At the ML-HSE06 hybrid DFT level, tetragonal ZrBe2P2N6 [I-42d, tetragonal] shows a predicted least direct gap with spin-orbit coupling of 3.61 eV.

According to ML-r2SCAN meta-GGA, triclinic LiNbO(OH)4 [P-1, triclinic] has a predicted least direct gap with spin-orbit coupling of 4.65 eV.

According to ML-HSE06 hybrid DFT, Zn4H12C13O11 [C222] has a predicted least direct gap with spin-orbit coupling of 5.24 eV.

At the ML-r2SCAN+rVV10 level, tetragonal CsAgSe [P4/nmm, tetragonal] shows a predicted least direct gap with spin-orbit coupling of 0.95 eV.